Nb2RhGa3 [P6_3/mmc, No. 194] was studied in ML-r2SCAN meta-GGA, where its plasma frequency equals 3.02 eV. Within ML-r²SCAN+rVV10, GeHf2Se6 [C2/m, No. 12] is found to have a plasma frequency of 1.25 eV. Within ML-r2SCAN meta-GGA, AgAu9In2 [P4/mmm, No. 123] is found to have a plasma frequency of 7.22 eV. Within ML-r2SCAN meta-GGA, Y4Mg2Re3Ni3 [Pmma, No. 51] is found to have a plasma frequency of 2.39 eV. Within ML-r2SCAN meta-GGA, Sc5Pd4Si6 [Immm, No. 71] is found to have a plasma frequency of 2.13 eV. Within ML-r2SCAN meta-GGA, La2Ni3Ga4Al [P-4m2] is found to have a plasma frequency of 4.02 eV. Within ML-r2SCAN meta-GGA, NdLiAg [P63mc] is found to have a plasma frequency of 3.33 eV. Sc6Fe2Cd [Immm] was studied in ML-r2SCAN meta-GGA, where its plasma frequency equals 1.61 eV. Within ML-r2SCAN meta-GGA, Pt2NbAl [P4/mmm, No. 123] is found to have a plasma frequency of 5.75 eV. Within ML-r2SCAN meta-GGA, NbNi3Ta6 [P2_1/m, No. 11] is found to have a plasma frequency of 2.67 eV. Within ML-r2SCAN meta-GGA, Gd2TaCo7 [R-3m, No. 166] is found to have a plasma frequency of 2.33 eV. Zr4HfN5 [I4/m, No. 87] was studied in ML-r2SCAN meta-GGA, where its plasma energy in r2SCAN equals 7.97 eV. Within ML-r2SCAN meta-GGA, BaGaTeS6 [P-31c] is found to have a plasma frequency of 1.13 eV. Within ML-r2SCAN meta-GGA, Ca2Ni4GaAl3 [P-4m2] is found to have a plasma frequency of 4.77 eV. Zr5Sc5P8Au12 [P4/mmm, No. 123] was studied in ML-r2SCAN meta-GGA, where its plasma frequency equals 2.82 eV. Within ML-r2SCAN meta-GGA, FeCo3Pt6Rh8 [C2, No. 5] is found to have a plasma frequency of 3.95 eV. La2Rh3Zn5 [Ibam, No. 72] was studied in ML-r2SCAN meta-GGA, where its plasma frequency equals 2.87 eV. Mn2RuF9 [P4/mmm, No. 123] was studied in ML-r2SCAN meta-GGA, where its plasma frequency equals 1.09 eV. Nb5Fe3 [Im-3m] was studied in ML-r2SCAN meta-GGA, where its plasma frequency equals 4.47 eV. Within ML-r2SCAN meta-GGA, Mn3Cd3N [P222] is found to have a plasma frequency of 2.57 eV. Within ML-r²SCAN+rVV10, FeTaSe3 [P2_1/m, No. 11] is found to have a plasma frequency of 0.77 eV. MnCr2Co2Rh3 [C2/m, No. 12] was studied in ML-r2SCAN meta-GGA, where its plasma frequency equals 3.18 eV. Within ML-r2SCAN meta-GGA, Ba2CoAg7 [P6_3/mmc, No. 194] is found to have a plasma frequency of 2.84 eV. Within ML-r2SCAN meta-GGA, KV10S16 [P-1, No. 2] is found to have a plasma frequency of 0.49 eV.